Surrogate-model predictions

With ML-estimated r²SCAN+rVV10, we obtain for Sr2Ru3O10(100)/HfIr3(100) a work of separation of 2.93 J/m². With ML-estimated r²SCAN+rVV10, we obtain for Bi2O2Se(112)/Li3As(10-11) a work of separation of 1.25 J/m².